Properties predicted by machine learning (not first-principles results):

Within ML-r2SCAN with HSE06 band edges, a Se atom occupying a P lattice site (Se<sub>P</sub>) in orthorhombic BaP<sub>10</sub> (Cmc2<sub>1</sub>) (Δμ at the growth limit of lowest defect ΔH<sub>f</sub>) (remark: further charges may be stable) is found to have a charge-state -1 formation energy (E<sub>F</sub> at the VB maximum) of 2.56 eV. Se on N's site in Sr2BN2F (Pnma) (in the growth that favours it most) was studied in ML-r2SCAN with HSE06 band edges (remark: further charges may be stable), where its charge-state -1 formation energy (E<sub>F</sub> at the VB maximum) equals 5.94 eV. Si on Al's site in Cu2GaAlSe2S2 (C2) (in the growth that favours it most) was studied in ML-r2SCAN with HSE06 band edges (remark: further charges may be stable), where its charge-state -1 formation energy (E<sub>F</sub> at the VB maximum) equals 3.65 eV. Within ML-r2SCAN+rVV10 with HSE06 band edges, a N atom occupying a Se lattice site (N<sub>Se</sub>) in rhombohedral SmNaSe<sub>2</sub> (R-3m) (Δμ at the growth limit of lowest defect ΔH<sub>f</sub>) (remark: further charges may be stable) is found to have a charge-state -1 formation energy (E<sub>F</sub> at the VB maximum) of 2.51 eV.